Provenance: each value below was estimated by a machine-learned model emulating the named method, and none was calculated or measured. Some random noise has been added.

Estimated hybrid DFT (HSE06) puts the binding energy (positive if they attract) (between neutral defects) for the H-Ta pair (H_C–Ta_Si) in 4H-silicon carbide (P63mc) at about 3.2 eV.
Question: For the Mo-Sr pair (Mo_Y–Sr_Y) in cubic Y2O3, what is the complex binding energy (positive if bound) for neutral defects in estimated hybrid DFT (HSE06)? Answer: 1.1 eV.
Going by estimated hybrid DFT (HSE06), the binding energy (positive if they attract) (between neutral defects) for the complex formed by a N-for-O substitution and a Re-for-Si substitution in quartz (silica) (P3221) should be about 3.5 eV.
For the complex formed by phosphorus on the oxygen site and an aluminum vacancy in alpha-aluminum(III) oxide (R-3c), the E_b for neutral pair from neutral constituents (positive means attraction) expected from estimated hybrid DFT (HSE06) is 5.7 eV.
The estimated hybrid DFT (HSE06) result for the pairwise binding energy of a complex of an extra Zr atom on the monolayer and one B atom adsorbed on the sheet at nearest-neighbour separation in monolayer WS2 (remark: all defects neutral) is 4.11 eV.
For a Sb–Na defect pair (Sb_{O}–Na_{i}) in rutile titania, estimated hybrid DFT (HSE06) gives the binding energy (energy cost of separating the pair) for neutral defects as 0.8 eV.
We report the estimated hybrid DFT (HSE06) complex binding energy (positive means attraction) for neutral pair from neutral constituents for Cr on C's site next to interstitial Hf in C (Fd-3m) as 7.7 eV.
System: a substitutional Ga impurity at the Hf site next to a substitutional Re impurity at the Hf site (Ga(Hf)–Re(Hf)) in zircon-type HfSiO₄; functional: estimated hybrid DFT (HSE06); binding energy (positive if they attract) (between neutral defects): about 1.69 eV.
For a defect pair of Ge at the In position and the H interstitial in monoclinic IGZO (No. 10, chemically ordered alloy), the estimated hybrid DFT (HSE06) binding energy (neutral pair from neutral constituents, positive = bound) is 0.41 eV.
Result for chlorine substituting for nitrogen paired with boron substituting for aluminum in AlN, estimated hybrid DFT (HSE06) level, complex binding energy (neutral pair from neutral constituents, isolated defects minus complex): 3.1 eV.
